# Values estimated by a neural network for possibly hypothetical materials

Within ML-r²SCAN + spin-orbit coupling, orthorhombic UCsO3F (space group Pmma) is found to have a bandgap (r2SCAN, SOC included) of 1.72 eV.
tetragonal Fe5GeGa9 (space group I4) was studied in ML-r2SCAN, where its ferromagnetic stabilization energy relative to the lowest competing magnetic order equals -19 meV per magnetic atom.